LaGdO3 (space group #11) by ML-r2SCAN meta-GGA → total infrared absorption intensity 4144 km/mol
ScAgCu4Zn2 (space group P4/mmm) by ML-r2SCAN meta-GGA → volume-normalized absorption cross section of a small nanosphere in water (700–1350 nm) 3.95 μm²/μm³
SiAsSe (space group #29), absolute temperature 300 K by ML-r2SCAN meta-GGA → isochoric heat capacity per unit volume 1.50 MJ/(m³ K)
MnCr4Fe3Ge3Bi (space group #156) by ML-r2SCAN meta-GGA → bulk modulus 74 GPa
N2TeS2 (space group #12), absolute temperature 300 K by ML-r2SCAN+rVV10 → median phonon group velocity (heat-carrying modes) 2.76 km s⁻¹
Ca4As2S (space group #227), V_S by ML-r2SCAN+rVV10 with HSE06 band edges (remark: further charges may be stable) → (-1/0) acceptor level below the conduction band 0.01 eV
Y3InAl (space group #63) by ML-r2SCAN meta-GGA → ρλ figure of merit along the worst transport axis 55 ×10⁻¹⁶ Ω m²
HgMnWO6 (space group P312) by ML-r2SCAN+U → density 8.08 g/cc